Please note that all values here are machine-learned estimates of the indicated method's results, not actual calculations or measurements. Some random noise has been added.

The E_bind for neutral pair from neutral constituents (energy released on pairing) for the complex formed by a S vacancy and N on the S site in 2H-WS2, according to estimated HSE06, is 0.7 eV.
Modelling the bismuth–cobalt complex (Bi(Ge)–Co(Ge)) in α-quartz GeO2 (P3121, no. 152) with estimated HSE06, one finds that the binding energy (energy released on pairing) for neutral pair from neutral constituents is 4.6 eV.
As for a nearest-neighbor Cl_O–Li_i pair in beta-Ga2O3, the binding energy (positive if they attract) (between neutral defects) with estimated HSE06 comes out at -0.5 eV.
The entry for the S_O–Pt_i center in bixbyite indium(III) oxide (No. 206) records the estimated HSE06 binding energy (positive if they attract) (between neutral defects) as about 0.86 eV.
The estimated HSE06 data give the pair stabilization energy (energy saved by combining two neutral defects into a neutral complex) for substitutional Ru on the Mo site and Ge on the Mo sublattice in adjacent positions in the single-layer MoSe₂ lattice as 1.6 eV.
At the estimated HSE06 level, the binding energy (energy released when two neutral defects form a neutral pair) for single-layer MoTe₂ containing one Au atom adsorbed on the sheet and the O_Mo substitutional defect as nearest neighbours is 1.81 eV.
In estimated HSE06, the association energy for neutral pair from neutral constituents (positive if bound) associated with B on the In site neighboring Au at an interstitial site in zinc-blende indium phosphide is 0.98 eV.
